Machine-learning estimates, not calculations

| crystal | symmetry | case | functional | remark | result |
|---|---|---|---|---|---|
| Si-I | - | oxygen in place of one silicon atom next to interstitial manganese | surrogate HSE06 | shallow levels aren't counted | ε(0/-1) above the valence band maximum 1.1 eV |
| crystalline InGaZnO4, with Ga and Zn ordered in rows | - | first-neighbour pair formed by a single Te atom replacing O and one Mg atom in place of a host Ga atom | ML-estimated HSE06 | shallow levels aren't counted | transition level above valence band (+3/+1) 0.91 eV |
| monoclinic ZrO2 | - | Cl-on-O substitution with substitutional Fe on the Zr site as its nearest neighbour | estimated HSE06 | shallow levels aren't counted | (+1/0) level measured from the valence band maximum 1.11 eV |
| zinc-blende CdTe | - | As atom occupying a Te site next to Ca at a Cd site | ML-predicted HSE06 | shallow levels aren't counted | ε(+1/-1) referenced to the valence band edge 0.27 eV |
| Hf0.5Zr0.5O2 in hafnia's polar orthorhombic form, with Hf and Zr in alternate (001) planes | - | Sr on Hf's site next to Ti on Hf's site | surrogate HSE06 | shallow levels aren't counted | transition level above valence band (-2/-3) 4.21 eV |
| orthorhombic Si2N2O | - | Ga at a Si site next to In at a Si site | ML-estimated HSE06 | shallow levels aren't counted | transition level above valence band (0/-1) 0.96 eV |
| 4H-SiC | - | In on the Si site paired with Mg in place of one Si atom | ML-estimated HSE06 | shallow levels aren't counted | E(+1/0) − E_VBM 0.09 eV |
| zinc-blende AlAs | F-43m | complex of zirconium substituting for aluminum and a V_As vacancy | estimated HSE06 | shallow levels aren't counted | 0/-1 thermodynamic level (from VBM) 1.69 eV |
| θ-Al2O3 | - | nearest-neighbour pair of Cu substituting for Al and a single Ge atom replacing Al | ML-HSE06 | shallow levels aren't counted | location of ε(+1/0) above the valence band edge 1.02 eV |
| baddeleyite-type HfO2 | - | substitutional Ta on the Hf sublattice paired with interstitial C | ML-predicted HSE06 | shallow levels aren't counted | -1/-2 thermodynamic level (from VBM) 4.91 eV |
| β-Ga2O3 | - | first-neighbour pair formed by one O atom in an interstitial position and Ta occupying one Ga site | surrogate HSE06 | shallow levels aren't counted | transition level above valence band (+2/0) 2.03 eV |
| fluorite CaF2 | - | nearest-neighbour pair of the Al-on-Ca substitution and Zn substituting for Ca | ML-predicted HSE06 | shallow levels aren't counted | +2/+1 thermodynamic level (from VBM) 0.97 eV |
| 2H-MoS2 | P63/mmc | first-neighbour pair formed by Hf at a site normally held by Mo and substitutional Hf on the Mo site | surrogate HSE06 | shallow levels aren't counted | location of ε(-2/-3) above the valence band edge 1.19 eV |
| tetragonal rutile SnO2 | - | complex of a vacant Sn site and interstitial Cl | ML-estimated HSE06 | shallow levels aren't counted | thermodynamic charge transition level (+2/+1) from the valence band 0.43 eV |
| wurtzite AlN | - | P on the Al sublattice paired with As occupying one N site at nearest-neighbour distance | ML-estimated HSE06 | shallow levels aren't counted | position of the 0/-2 level above the VBM 4.86 eV |
| wurtzite GaN | - | single Li interstitial with substitutional Ta on the Ga site as its nearest neighbour | estimated HSE06 | shallow levels aren't counted | ε(+3/+2) referenced to the valence band edge 2.01 eV |
| hexagonal La2O3 | P-3m1 | nearest-neighbor pair of a Co_i interstitial and substitutional N on the O sublattice | surrogate HSE06 | shallow levels aren't counted | +8/+7 ionization level above the VBM 0.73 eV |
| cubic Sc2O3 | - | Fe on the Sc sublattice paired with Br on the O sublattice at nearest-neighbour distance | ML-predicted HSE06 | shallow levels aren't counted | 0/-1 thermodynamic level (from VBM) 4.98 eV |
| wurtzite ZnO | - | nearest-neighbor pair of N replacing an O atom and a Cd atom occupying a Zn site | ML-estimated HSE06 | shallow levels aren't counted | transition level above valence band (0/-1) 1.61 eV |
| low quartz (SiO2) | - | 1NN complex of the N interstitial with N at a site normally held by O | ML-predicted HSE06 | shallow levels aren't counted | transition level for +2/+1 relative to the VBM 0.7 eV |
| β-Si3N4 | P63/m | Fe interstitial and Zr on the Si sublattice side by side | ML-HSE06 | shallow levels aren't counted | +3/+2 charge-state transition energy above the VBM 0 eV |
| cubic Y2O3 | Ia-3 | 1NN complex of Ba at a site normally held by Y with an empty O lattice site | ML-estimated HSE06 | shallow levels aren't counted | 0/-1 thermodynamic level (from VBM) 4.66 eV |
| diamond | - | Au substituting for C and As occupying one C site side by side | ML-estimated HSE06 | shallow levels aren't counted | -1/-2 level relative to the VBM 4.55 eV |
| ceria (CeO2) | Fm-3m | Co atom at an interstitial site beside a C atom occupying a Ce site | ML-predicted HSE06 | shallow levels aren't counted | (-2/-3) level measured from the valence band maximum 3.25 eV |
| 2H-WS2 | P63/mmc | Li replacing a W atom beside substitutional Fe on the W sublattice | ML-HSE06 | shallow levels aren't counted | ε(-1/-2) − E_V 0.81 eV |
| wurtzite BeO | P63mc | Cl_O-F_O complex | surrogate HSE06 | shallow levels aren't counted | ε(+2/0) referenced to the valence band edge 6.76 eV |
| 2H-WSe2 | P63/mmc | Zr_W-V_W complex | estimated HSE06 | shallow levels aren't counted | transition level above valence band (-2/-3) 1.29 eV |
| CuAu-type InGaAs2 | - | tungsten at a gallium site beside antimony replacing a gallium atom, an ordered alloy | ML-HSE06 | shallow levels aren't counted | transition level above valence band (+2/+1) 0.56 eV |
| bulk hexagonal BN | - | Na_B substitutional defect and H at an interstitial site side by side | estimated HSE06 | shallow levels aren't counted | transition level for 0/-1 relative to the VBM 1.47 eV |
| cuprite Cu2O | - | complex of substitutional C on the O sublattice and substitutional Lu on the Cu sublattice | ML-HSE06 | shallow levels aren't counted | thermodynamic +1/0 level above the valence band 0.83 eV |
| cubic zinc telluride | - | complex formed by interstitial H and interstitial vanadium | ML-hybrid DFT (HSE06) | shallow levels aren't counted | (2+/0) CTL above the VBM 0.67 eV |
| c-BAs | - | 1NN complex of Ca substituting for B with one Y atom in place of a host B atom | estimated HSE06 | shallow levels aren't counted | transition level for 0/-1 relative to the VBM 0.69 eV |